ML-r²SCAN+rVV10 predicts that amorphous Si66Mg21Sr13 oxynitride with 50% N (remark: a learned potential made the glass) has a modulus of elasticity of 131 GPa.

ML-r²SCAN+rVV10 predicts that yttrium iodide (YI₄) [C2/m] has an average electron effective mass of 1.41 m_e.

ML-r²SCAN with HSE06 band edges gives Y5Sn3 on Si(111) (remark: this method failed a lab check) an electron barrier height of 0.28 eV.

ML-r²SCAN gives amorphous Si₀.₇₁Al₀.₂₃La₀.₀₆O₁.₁₂₉N₀.₄₈₄ (remark: a learned potential made the glass) a formation energy of -2.37 eV atom⁻¹.